Machine-learning estimates for materials that may not exist:

We ran ML-r2SCAN shifted to the HSE06 gap on Cs$_2$Ni$_3$S$_4$ (Fmmm, no. 69) and found that its real refractive index (589 nm) is 2.59.

We ran ML-r2SCAN shifted to the HSE06 gap on La2MoO3(SeO3)3 (P-1) and found that its real refractive index (589 nm) is 2.05.

When NdAgOS (Pcca, no. 54) is calculated with ML-r2SCAN shifted to the HSE06 gap, the real refractive index (589 nm) is 2.58.

When CoMn(TeO$_4$)$_2$ (I-4m2, no. 119) is calculated with ML-r2SCAN+U shifted to the HSE06 gap, the real refractive index (589 nm) is 2.25.

We ran ML-r2SCAN+rVV10 shifted to the HSE06 gap on Sr$_2$OS (Pmmn, no. 59) and found that its real refractive index (589 nm) is 2.05.

When SrGa$_2$(SiO$_3$)$_4$ (P-1, no. 2) is calculated with ML-r2SCAN shifted to the HSE06 gap, the real refractive index (589 nm) is 1.67.

When SrMgSi (Pnma, no. 62) is calculated with ML-r2SCAN shifted to the HSE06 gap, the real refractive index (589 nm) is 4.75.

When BaRaSeSO4 (P-421m) is calculated with ML-r2SCAN+rVV10 shifted to the HSE06 gap, the real refractive index (589 nm) is 1.87.